{"compound": "hexagonal Ca6La4Zn3Cd3Sn8Ir", "space_group": "P-6m2", "method": "ML-r²SCAN", "ε″ (interband, 0.5 eV)": 23.1}
{"compound": "tetragonal Sr3Sc3Sn18Pd3Pt", "space_group": "P4/mmm", "method": "ML-r²SCAN", "ε″ (interband, 0.5 eV)": 109}
{"compound": "hexagonal Rb12Mg12S3O", "space_group": "P63mc", "method": "ML-r²SCAN", "ε″ (interband, 0.5 eV)": 40.9}
{"compound": "Sc2CSb", "space_group": "P63/mmc", "method": "ML-r²SCAN", "ε″ (interband, 0.5 eV)": 22.2}
{"compound": "Mn2HgCd", "space_group": "Fm-3m", "method": "ML-r²SCAN", "ε″ (interband, 0.5 eV)": 50}
{"compound": "monoclinic CrCu3", "space_group": "C2/m", "method": "ML-r²SCAN", "ε″ (interband, 0.5 eV)": 60}
{"compound": "Ca2PdAl", "space_group": "Fm-3m", "method": "ML-r²SCAN", "ε″ (interband, 0.5 eV)": 36.4}
{"compound": "orthorhombic La3Co2Ge3", "space_group": "Cmcm", "method": "ML-r²SCAN", "ε″ (interband, 0.5 eV)": 39.4}